Estimates for ideal, clean interfaces

- P4/mmm FePt(100) on Fd-3m LaNi2(100): surrogate r2SCAN+rVV10 ideal work of separation (W_sep) 3.63 J/m2
- cubic NbRh3 (110)/tetragonal AgLaOS (001) interface: surrogate r2SCAN+rVV10 (remark: this method failed a lab check: work of separation) ideal work of separation (W_sep) 2.48 J/m2
- orthorhombic W2C (101)/cubic YPd3 (110) interface: surrogate r2SCAN+rVV10 ideal work of separation (W_sep) 3.87 J/m2
- orthorhombic SrBi2Ta2O9 (100)/tetragonal ZnIn2Se4 (100) interface: surrogate r2SCAN+rVV10 ideal work of separation (W_sep) 0.67 J/m2
- Fm-3m K2PtCl6(100) on Fm-3m CdO(100): surrogate r2SCAN+rVV10 ideal work of separation (W_sep) 0.27 J/m2
- NiAl(110) on CaO(001) (rock salt structure): surrogate r2SCAN+rVV10 (remark: this method failed a lab check: a work of adhesion's change between two substrates) separation work 0.98 J/m2
- TiSi2 (001) (Fddd)/cubic BeTe (111)A interface: surrogate r2SCAN+rVV10 (remark: this method failed a lab check: work of separation) ideal work of separation (W_sep) 1.41 J/m2
- cubic PtIn2 (111)/rhombohedral Ca2AsI (0001) interface: surrogate r2SCAN+rVV10 (remark: this method failed a lab check: work of separation) ideal work of separation (W_sep) 0.31 J/m2
- tetragonal WB (001)/rhombohedral Ti2O3 (0001) interface: surrogate r2SCAN+rVV10 ideal work of separation (W_sep) 2.5 J/m2
- orthorhombic Bi2O2S (021)/trigonal Te (10-10) interface: surrogate r2SCAN+rVV10 ideal work of separation (W_sep) 0.3 J/m2
- orthorhombic CaTi2O4 (001)/cubic TaN (100) interface: surrogate r2SCAN+rVV10 ideal work of separation (W_sep) 1.92 J/m2
- hexagonal SrIn2P2 (0001)/orthorhombic Ba2ZnBi2 (110) interface: surrogate r2SCAN+rVV10 ideal work of separation (W_sep) 1.03 J/m2
- Pm-3m CuAu3(110) on I4/mmm Sr2TiO4(110): surrogate r2SCAN+rVV10 (remark: this method failed a lab check: work of separation) ideal work of separation (W_sep) 0.89 J/m2
- cubic NiMnSb (100)/orthorhombic Nd2S3 (101) interface: surrogate r2SCAN+rVV10 (remark: this method failed a lab check: work of separation) ideal work of separation (W_sep) 1.5 J/m2
- cubic Ti3AlN (110)/cubic ErAs (100) interface: surrogate r2SCAN+rVV10 ideal work of separation (W_sep) 2.52 J/m2
- tetragonal ZrH2 (101)/cubic InTe (100) interface: surrogate r2SCAN+rVV10 ideal work of separation (W_sep) 1.03 J/m2
- Imm2 Cu2SnTe3(101) on Pnnm Zr2Se(110): surrogate r2SCAN+rVV10 ideal work of separation (W_sep) 2.29 J/m2
- cubic V3Ge (110)/cubic HfN (100) interface: surrogate r2SCAN+rVV10 ideal work of separation (W_sep) 4.41 J/m2
- cubic VRh3 (110)/rhombohedral NaLuS2 (10-14) interface: surrogate r2SCAN+rVV10 (remark: this method failed a lab check: work of separation) ideal work of separation (W_sep) 2.01 J/m2
- Fd-3m LaNi2(111) on I4/mmm TiGa3(001): surrogate r2SCAN+rVV10 ideal work of separation (W_sep) 2.36 J/m2
- cubic PdGa (100)/tetragonal PtS (101) interface: surrogate r2SCAN+rVV10 (remark: this method failed a lab check: work of separation) ideal work of separation (W_sep) 1.77 J/m2
- cubic Mo3Ga (110)/cubic Bi2Ir2O7 (100) interface: surrogate r2SCAN+rVV10 ideal work of separation (W_sep) 3.92 J/m2
- tetragonal V8N (110)/cubic NdSe (100) interface: surrogate r2SCAN+rVV10 ideal work of separation (W_sep) 2.45 J/m2
- cubic Ta3Al2C (100)/cubic YNi2 (100) interface: surrogate r2SCAN+rVV10 ideal work of separation (W_sep) 4.15 J/m2
- orthorhombic NiSi (001)/monoclinic TaON (100) interface: surrogate r2SCAN+rVV10 (remark: this method failed a lab check: work of separation) ideal work of separation (W_sep) 1.73 J/m2
- tetragonal In (110)/trigonal CaMg2As2 (0001) interface: surrogate r2SCAN+rVV10 (remark: this method failed a lab check: work of separation) ideal work of separation (W_sep) 0.68 J/m2
- cubic TbNiSb (110)/SiC (100) (F-43m) interface: surrogate r2SCAN+rVV10 ideal work of separation (W_sep) 3.47 J/m2
- monoclinic Ga2O3 (100)/monoclinic CaGa4O7 (100) interface: surrogate r2SCAN+rVV10 ideal work of separation (W_sep) 1.4 J/m2
- tetragonal NbAs (103)/monoclinic AlWO4 (20-1) interface: surrogate r2SCAN+rVV10 (remark: this method failed a lab check: work of separation) ideal work of separation (W_sep) 0.64 J/m2
- orthorhombic Pd7Se4 (010)/orthorhombic CdP2 (100) interface: surrogate r2SCAN+rVV10 (remark: this method failed a lab check: work of separation) ideal work of separation (W_sep) 1.55 J/m2
- cubic MgAu (110)/cubic ScB12 (110) interface: surrogate r2SCAN+rVV10 ideal work of separation (W_sep) 2.35 J/m2
- cubic ZrRh3 (110)/hexagonal TaS2 (0001) interface: surrogate r2SCAN+rVV10 ideal work of separation (W_sep) 2.27 J/m2